Estimates from a network trained on simulations for possibly hypothetical materials (not first-principles results)

We ran ML-r2SCAN shifted to the HSE06 gap on SrPbGa4O8 (Cccm) and found that its onset of direct absorption at 1 per μm is 4.66 eV.

We ran ML-r2SCAN on cubic La4RhGa12 (Im-3m) and found that its hydrostatic bulk modulus is 77 GPa.